RaMn$_4$Cr$_2$P$_4$O$_{20}$ [P$\bar{1}$] by ML-r2SCAN+U -> shear modulus 54 GPa
K$_3$MnNb$_3$F$_{14}$ [R3] by ML-r2SCAN+U -> formation energy -3.1 eV/atom
silver bromide (110)/boron subarsenide (01$\bar{1}$2) heterostructure by ML-r2SCAN+rVV10 with HSE06 band edges -> valence offset (film less substrate) 0.1 eV
junction between Zn$_{0.4375}$Cd$_{0.1875}$Mg$_{0.375}$Se$_{0.5625}$Te$_{0.4375}$ and Zn$_{0.0625}$Cd$_{0.5625}$Mg$_{0.375}$Se on Zn$_{0.625}$Cd$_{0.375}$Se(001) by ML-HSE06+SOC (remark: this method failed a lab check) -> hole barrier from the first layer into the second 0.6 eV
CaSr$_2$As$_2$ [P4$_2$/nmc] by ML-DFT (r2SCAN) -> static dielectric constant 14
monolayer PtS2 on Al(110) by ML-r2SCAN+rVV10 with HSE06 band edges (remark: this method failed a lab check) -> electron barrier 1.0 eV
Ti$_2$Te$_5$ [Pbcn], N at the Te position (N$_{Te}$) by ML-r2SCAN with HSE06 band edges (remark: further charges may be stable) -> transition level above valence band (0/-1) 0.1 eV
Li$_3$Sc$_3$ThSe$_8$ [P2$_1$] by ML-DFT (r2SCAN) -> estimated band gap 1.7 eV
Cs4Rb3Mn3Cl6F7 [I4/mmm] by ML-hybrid DFT (HSE06) -> electronic permittivity 2.5
amorphous Y59Si33Al8 oxynitride with 27% N by ML-DFT (r2SCAN) (remark: a learned potential made the glass) -> estimated gap with tail states 3.4 eV
W$_3$Fe on top of alumina, with 7 interfacial O atoms per nm² by ML-DFT (r2SCAN) (remark: a learned potential made the glass; this method failed a lab check) -> effective work function 4.8 eV
Zr3Sb2F6 [P-62m] by ML-r2SCAN+rVV10 -> estimated band gap 0.0 eV